Estimated by a model fitted to DFT

Ag occupying one Hf site immediately neighbouring an extra Cu atom between lattice sites in monoclinic HfO2 was studied in ML-estimated HSE06, where its charge-neutral pair binding energy equals 6.79 eV.